{"formula": "Zn2ScLa6", "sg": "C2/m, monoclinic", "xc": "ML-r²SCAN", "lightness in the CIE L*a*b* color space": 86.1}